Approximate values from a learned model.

tetragonal Ti<sub>3</sub>ZnAl<sub>2</sub> [P4/mmm, no. 123] by ML-r²SCAN -> single-crystal elastic constant C66 68.5 GPa
tetragonal ScNbV<sub>2</sub>B<sub>6</sub> [I4mm, no. 107] by ML-r²SCAN -> net magnetic moment μ 0.000 μB/atom